Output of a DFT surrogate for possibly hypothetical materials:

Ag2HgGeTe2S2 in C2, (001) slab, from the bulk band edges
functional: ML-HSE06
electron affinity: 4.6 eV

LiNi2AtO6 in R3, (12-32) slab, from the bulk band edges
functional: ML-r2SCAN+U
electron affinity: 6.0 eV